Crystal	Symmetry	Case	Method	Remark	Result
Zr2ThO6	C2/c, monoclinic	(111) surface plane, from the bulk band edges	ML-hybrid DFT (HSE06)	-	VBM depth below vacuum 7.59 eV
Ba6CaAs3Pt2Au	P4/mmm	(212) surface	ML-r²SCAN+rVV10	-	WF 2.45 eV
gold(111)/scandium nitride (001)	-	-	ML-r²SCAN+rVV10	this method failed a lab check	work of separation W_sep 1.34 J m-2
monoclinic lanthanum disilicate (001) with a cubic Laves phase YNi2(111) overlayer	-	-	ML-r²SCAN+rVV10	this method failed a lab check	work of separation W_sep 1.84 J m-2